{"compound": "LaMg4Zn2As5", "space_group": "R3m", "method": "ML-r2SCAN+rVV10", "formation energy [eV atom⁻¹]": -0.8}
{"compound": "Hf3PdCo2Al3", "space_group": "P-62m", "method": "ML-r²SCAN", "formation energy [eV atom⁻¹]": -0.6}
{"compound": "BaCr10S16", "space_group": "P-1", "method": "ML-r²SCAN", "formation energy [eV atom⁻¹]": -1.2}
{"compound": "Zr12CoB16Pb4", "space_group": "Pnnn", "method": "ML-r²SCAN", "formation energy [eV atom⁻¹]": -0.8}
{"compound": "K23Bi8AgCl48", "space_group": "P1", "method": "ML-HSEsol", "formation energy [eV atom⁻¹]": -1.7}
{"compound": "Zr9V3CN3", "space_group": "P2/c", "method": "ML-r²SCAN", "formation energy [eV atom⁻¹]": -0.9}
{"compound": "Nd5Y8Ga2Co4", "space_group": "R3m", "method": "ML-r²SCAN", "formation energy [eV atom⁻¹]": -0.2}
{"compound": "YAlNi2O5", "space_group": "R3c", "method": "ML-r2SCAN+U", "formation energy [eV atom⁻¹]": -2.5}
{"compound": "ZrNb2O6", "space_group": "P-31m", "method": "ML-rev-vdW-DF2", "formation energy [eV atom⁻¹]": -2.9}
{"compound": "Bi2Ca8O11", "space_group": "P2", "method": "ML-r2SCAN+U", "formation energy [eV atom⁻¹]": -2.8}
{"compound": "IrIn3Si2", "space_group": "C2/m", "method": "ML-r²SCAN", "formation energy [eV atom⁻¹]": -0.2}
{"compound": "Ce2Zn2Al", "space_group": "P4/mbm", "method": "ML-r²SCAN", "formation energy [eV atom⁻¹]": -0.3}
{"compound": "RbFe4B4", "space_group": "P4_2/n", "method": "ML-r²SCAN", "formation energy [eV atom⁻¹]": 0.0}
{"compound": "Sc3RhB", "space_group": "Pm-3m", "method": "ML-r²SCAN", "formation energy [eV atom⁻¹]": -0.5}
{"compound": "CsTl3Se2", "space_group": "C2/m", "method": "ML-r²SCAN", "formation energy [eV atom⁻¹]": -0.7}
{"compound": "La8Mn4Ag2Sn2Rh7", "space_group": "Cm", "method": "ML-r²SCAN", "formation energy [eV atom⁻¹]": -0.6}